Machine-learning estimates, not calculations

formula & theory & remark & work of separation [J/m²] \\
\hline
Pd(111) on HfC(110) (rock salt structure) & estimated r2SCAN+rVV10 & this method has passed no lab check, and failed one on pairs that react & 4.65 \\
hexagonal Sc5Si3(10-10) grown on ilmenite-type CaSnO3(01-12) & estimated r2SCAN+rVV10 & this method failed a lab check: work of separation & 3.04 \\
F-43m GaSb(100) on P4/nmm CaHCl(001) & estimated r2SCAN+rVV10 & - & 0.18 \\
Fm-3m Ag(110) on Pbca HfO2(010) & estimated r2SCAN+rVV10 & this method failed a lab check: work of separation & 0.9 \\